Estimates for ideal, clean interfaces

ML-estimated r2SCAN+rVV10 predicts that cubic GeTe(100) with a tetragonal MnO2(110) overlayer has a work of interfacial separation of 1.14 J m-2. ML-estimated r2SCAN+rVV10 predicts that P63/mmc Ru(10-10) on F-43m InAs(100) (remark: this method failed a lab check: work of separation) has a work of interfacial separation of 3.08 J m-2. ML-estimated r2SCAN+rVV10 predicts that P63/mmc Ti2AlC(0001) on Pnma La2TiO5(001) (remark: this method failed a lab check: work of separation) has a work of interfacial separation of 2.43 J m-2. ML-estimated r2SCAN+rVV10 gives Pm-3m MgAg(111) on F-43m AlAs(110) (remark: this method failed a lab check: work of separation) a work of interfacial separation of 1.25 J m-2. ML-estimated r2SCAN+rVV10 predicts that orthorhombic YSi(001) with a cementite-type Cr3C(001) overlayer has a work of interfacial separation of 3.55 J m-2. ML-estimated r2SCAN+rVV10 predicts that tetragonal YSi2(001) with a tetragonal TiAl3(001) overlayer has a work of interfacial separation of 3.83 J m-2. ML-estimated r2SCAN+rVV10 predicts that monoclinic AlNbO4(001) with a NiAs-type RhTe(10-10) overlayer (remark: this method failed a lab check: work of separation) has a work of interfacial separation of 0.27 J m-2. ML-estimated r2SCAN+rVV10 gives β′-TaRu(101) with a hexagonal YCu5(10-10) overlayer a work of interfacial separation of 3.32 J m-2. ML-estimated r2SCAN+rVV10 predicts that tetragonal Sn(100) with a hexagonal PtSn(10-10) overlayer has a work of interfacial separation of 1.5 J m-2. ML-estimated r2SCAN+rVV10 predicts that cubic SrHg(111) with a fcc Pt(110) overlayer has a work of interfacial separation of 3.17 J m-2. ML-estimated r2SCAN+rVV10 predicts that the Sb(0001)/lithium niobate-structured LiTaO3(11−20) interface (remark: this method failed a lab check: a work of adhesion's change between two substrates) has a work of separation (WoS) of 0.34 J m-2. ML-estimated r2SCAN+rVV10 gives chalcopyrite-type CuPN2(100) with a hexagonal Co(0001) overlayer (remark: this method failed a lab check: work of separation) a work of interfacial separation of 2.68 J m-2.